## Cs2NiTe2 (C2)
ML-DFT-HSE06 results
predicted lowest direct bandgap: 2.2 eV

## K3 O8 P2 Y1 (P2_1/m, monoclinic)
ML-DFT-r2SCAN results
predicted lowest direct bandgap: 5.9 eV

## C12H9ClBr4O3 (Cc)
ML-DFT-HSE06 results
predicted lowest direct bandgap: 4.6 eV

## O4 Sn1 Ti1 (P2_12_12, orthorhombic)
ML-GW (G0W0@r²SCAN) results
predicted lowest direct bandgap: 4.3 eV

## N16H15Br3S2 (P-1)
ML-r²SCAN+rVV10 results
predicted lowest direct bandgap: 3.4 eV

## Y2MgF8 (C2/m)
ML-DFT-HSE06 results
predicted lowest direct bandgap: 9.4 eV

## Cs2YSc3Se5S2 (P21/c)
ML-DFT-HSE06 results
predicted lowest direct bandgap: 2.5 eV

## Ag3 Hg6 In3 S8 Te4 (R-3m, rhombohedral)
ML-DFT-HSE06 results
predicted lowest direct bandgap: 0.9 eV

## Rb2SeCl4 (P4/mmm)
ML-HSE06+D3 results
predicted lowest direct bandgap: 3.4 eV

## As2 Mg1 O8 Sn1 Sr1 (P-1, triclinic)
ML-DFT-HSE06 results
predicted lowest direct bandgap: 4.4 eV

## Cl2 H13 N1 O2 P6 Pt1 S1 (P-1, triclinic)
ML-r²SCAN+rVV10 results
predicted lowest direct bandgap: 3.0 eV

## LiSr4AgAs2Te2 (Pmmn)
ML-DFT-HSE06 results
predicted lowest direct bandgap: 1.5 eV